Estimates, from a fitted model

# ML-estimated band gap [electron volts]; ML-estimated average atomic volume [Å³ per atom]; ML-estimated thermal conductivity [W/(m K)]
neodymium bismuth tungsten oxide NdBiW$_{2}$O$_{9}$ = 3.3 14.1 1.32
neodymium scandium thallium telluride Nd$_{2}$Sc$_{2}$Tl$_{2}$Te$_{7}$ = 0.73 32 0.76
In$_{3}$Bi$_{4}$Ti$_{6}$Cs$_{3}$Se$_{24}$ = 1.0 29 0.415
orthorhombic K$_{0.75}$Rb$_{0.25}$LaCO$_{4}$ (No. 54) = 6.0 14.9 1.70
AgCu$_{2}$PO$_{0.04}$Se$_{3.96}$ = 1.4 22 0.64
indium tin sulfide In$_{0.01}$Sn$_{0.99}$S$_{2}$ = 2.2 23 4.23
Ge$_{2}$Bi$_{2}$S$_{5}$ = 1.1 24 0.87
Na6MnSb12Se2S21 = 1.6 25 0.83
K0.75BaCu1.25SnS4 = 2.2 25 0.68
MgSiAg$_{2}$S$_{4}$ = 3.3 21 0.52
BaS$_{2}$O$_{5}$ = 4.9 16.0 1.79
calcium tin selenide Ca$_{2}$SnSe$_{3}$ = 1.8 27 1.16
Na$_{0.9}$K$_{0.1}$AuS$_{2}$O$_{8}$ = 2.6 13.7 2.55
Ba3Dy2As4O16 = 4.8 15.0 1.88
titanium iridium oxide Ti$_{0.5}$Ir$_{0.5}$O$_{2}$ = 1.0 10.6 10.4
trigonal CdBe$_{2}$As$_{2}$ (No. 164) = 1.0 16.7 4.96
zinc iron sulfide Zn$_{0.6}$Fe$_{0.4}$S = 2.1 19.2 4.06
Sn0.9Cd0.1O2 (P42/mnm) = 3.8 11.9 40.8
praseodymium dysprosium oxide PrDyO$_{3}$ = 5.1 14.9 2.04
Er4V6O21 = 3.3 13.1 5.4
silver copper phosphide Ag$_{0.8}$Cu$_{0.2}$P$_{15}$ = 1.4 21 3.52
barium gadolinium calcium oxide BaGd$_{2}$CaO$_{5}$ = 4.9 15.8 1.38
Sb$_{1.9}$Bi$_{0.1}$Te$_{3}$ = 0.23 32 1.21
PC = 2.0 11.5 96
lithium ruthenium oxide Li$_{6}$Ru$_{2}$O$_{7}$ = 0.78 9.2 3.72
Ti$_{1.02}$S$_{1.95}$O$_{0.05}$ = 0.75 19.1 4.82
Y0.15Cr0.85AgP2S6 = 1.3 21 1.57
cesium terbium selenide CsTbSe$_{2}$ = 2.9 32 1.58
BaScAgTe$_{2.88}$S$_{0.12}$ = 1.1 30 0.75
TlReS$_{0.12}$O$_{3.88}$ = 2.9 17.5 1.18
rhombohedral Na$_{2}$Sr$_{0.5}$Cd$_{0.5}$GeS$_{4}$ (No. 161) = 3.2 23 0.80
Cu$_{3}$Se$_{3}$TeCl = 1.3 23 0.85